Surrogate-model predictions for real and hypothetical materials.

V₃Cu₅ in R3m | ML-r2SCAN meta-GGA | imaginary part of the dielectric constant due to interband transitions at 3 eV: 17
Lu2GeO5 in C2/c, Er on Ge's site, in the growth that favours it most | ML-r2SCAN with HSE06 band edges (remark: further charges may be stable) | E_form at the VBM (q = -1): 4.5 eV